Surrogate-model predictions for possibly hypothetical materials (not first-principles results).

[ML-r2SCAN+rVV10] NbSe2 (0001)/K (110): contact potential difference V_CPD = 3.29 eV
[ML-r2SCAN+rVV10] ScSe (100)/Pt3Ge (101): contact potential difference V_CPD = -2.32 eV
[ML-r2SCAN+rVV10] P6422 TaSi2(0001) on P4/mmm Ba2Nb5O9(001): contact potential difference V_CPD = 1.33 eV
[ML-r2SCAN+rVV10] NiSi2 (111)/Ti3Al (0001): contact potential difference V_CPD = 0.24 eV